{"compound": "rhombohedral Cr3GaMg2S8", "space_group": "R-3m", "method": "ML-r2SCAN", "highest long-wavelength LO phonon frequency ωLO [cm⁻¹]": 410}
{"compound": "orthorhombic ZnSrBa2Sb2O", "space_group": "Immm", "method": "ML-r2SCAN+rVV10", "highest long-wavelength LO phonon frequency ωLO [cm⁻¹]": 373}
{"compound": "tetragonal La2BaTe4", "space_group": "I-42d", "method": "ML-r2SCAN+rVV10", "highest long-wavelength LO phonon frequency ωLO [cm⁻¹]": 155}
{"compound": "triclinic CuSe2O6F2", "space_group": "P-1", "method": "ML-r2SCAN+rVV10", "highest long-wavelength LO phonon frequency ωLO [cm⁻¹]": 1000}
{"compound": "monoclinic FeTeO4F", "space_group": "C2/m", "method": "ML-r2SCAN", "highest long-wavelength LO phonon frequency ωLO [cm⁻¹]": 909}
{"compound": "La5V2O12", "space_group": "C2", "method": "ML-r2SCAN+U", "highest long-wavelength LO phonon frequency ωLO [cm⁻¹]": 746}
{"compound": "orthorhombic CrCuO4", "space_group": "Cmcm", "method": "ML-r2SCAN", "highest long-wavelength LO phonon frequency ωLO [cm⁻¹]": 1003}
{"compound": "trigonal TiCr2Ag2Se6", "space_group": "P-31m", "method": "ML-r2SCAN", "highest long-wavelength LO phonon frequency ωLO [cm⁻¹]": 284}
{"compound": "tetragonal PbCl4", "space_group": "I4/mmm", "method": "ML-r2SCAN+rVV10", "highest long-wavelength LO phonon frequency ωLO [cm⁻¹]": 342}
{"compound": "tetragonal FeRb2IF6", "space_group": "I4/mmm", "method": "ML-r2SCAN+U", "highest long-wavelength LO phonon frequency ωLO [cm⁻¹]": 570}
{"compound": "monoclinic Eu2O3", "space_group": "C2/c", "method": "ML-r2SCAN+U", "highest long-wavelength LO phonon frequency ωLO [cm⁻¹]": 553}
{"compound": "monoclinic ZrGeO3", "space_group": "P2_1/m", "method": "ML-r2SCAN+rVV10", "highest long-wavelength LO phonon frequency ωLO [cm⁻¹]": 768}
{"compound": "monoclinic Bi2Hg7Ba3K7P7", "space_group": "C2/c", "method": "ML-r2SCAN", "highest long-wavelength LO phonon frequency ωLO [cm⁻¹]": 317}
{"compound": "monoclinic KLi3FeN6O12", "space_group": "C2/c", "method": "ML-r2SCAN+U", "highest long-wavelength LO phonon frequency ωLO [cm⁻¹]": 1514}
{"compound": "triclinic Cu4Ga2SiSe7", "space_group": "P1", "method": "ML-r2SCAN", "highest long-wavelength LO phonon frequency ωLO [cm⁻¹]": 409}
{"compound": "tetragonal Co2OF2", "space_group": "P4_2/nmc", "method": "ML-r2SCAN", "highest long-wavelength LO phonon frequency ωLO [cm⁻¹]": 613}
{"compound": "monoclinic BaBScO4", "space_group": "C2", "method": "ML-r2SCAN", "highest long-wavelength LO phonon frequency ωLO [cm⁻¹]": 1208}
{"compound": "hexagonal CdMgK2P2", "space_group": "P6_3/mmc", "method": "ML-r2SCAN", "highest long-wavelength LO phonon frequency ωLO [cm⁻¹]": 343}
{"compound": "monoclinic Bi2OSe2", "space_group": "C2/m", "method": "ML-r2SCAN+rVV10", "highest long-wavelength LO phonon frequency ωLO [cm⁻¹]": 563}
{"compound": "rhombohedral Hf2Sr3Ba5F24", "space_group": "R3m", "method": "ML-r2SCAN", "highest long-wavelength LO phonon frequency ωLO [cm⁻¹]": 511}
{"compound": "orthorhombic BeCu2GeSe2S2", "space_group": "Fmm2", "method": "ML-r2SCAN", "highest long-wavelength LO phonon frequency ωLO [cm⁻¹]": 530}
{"compound": "RbMgAlP2", "space_group": "P21/c", "method": "ML-r2SCAN", "highest long-wavelength LO phonon frequency ωLO [cm⁻¹]": 442}
{"compound": "MgInSiO4(OH)", "space_group": "P212121", "method": "ML-r2SCAN", "highest long-wavelength LO phonon frequency ωLO [cm⁻¹]": 3073}
{"compound": "orthorhombic MoNb2O8", "space_group": "Cmcm", "method": "ML-r2SCAN+rVV10", "highest long-wavelength LO phonon frequency ωLO [cm⁻¹]": 1030}
{"compound": "tetragonal SiF4", "space_group": "I4/mmm", "method": "ML-r2SCAN+rVV10", "highest long-wavelength LO phonon frequency ωLO [cm⁻¹]": 1045}
{"compound": "triclinic BiSeO3", "space_group": "P-1", "method": "ML-r2SCAN+rVV10", "highest long-wavelength LO phonon frequency ωLO [cm⁻¹]": 785}
{"compound": "orthorhombic NaP3O8", "space_group": "Pmmn", "method": "ML-r2SCAN", "highest long-wavelength LO phonon frequency ωLO [cm⁻¹]": 1415}
{"compound": "hexagonal Sc3WO9B", "space_group": "P6_3", "method": "ML-r2SCAN", "highest long-wavelength LO phonon frequency ωLO [cm⁻¹]": 1363}
{"compound": "Gd3Bi13O24", "space_group": "P-1", "method": "ML-r2SCAN", "highest long-wavelength LO phonon frequency ωLO [cm⁻¹]": 655}
{"compound": "orthorhombic MnSrO2", "space_group": "Ima2", "method": "ML-r2SCAN+U", "highest long-wavelength LO phonon frequency ωLO [cm⁻¹]": 604}
{"compound": "tetragonal InSTaO6", "space_group": "P4_2nm", "method": "ML-r2SCAN", "highest long-wavelength LO phonon frequency ωLO [cm⁻¹]": 1110}
{"compound": "tetragonal Na2Rb3H5", "space_group": "I-4m2", "method": "ML-r2SCAN+rVV10", "highest long-wavelength LO phonon frequency ωLO [cm⁻¹]": 1000}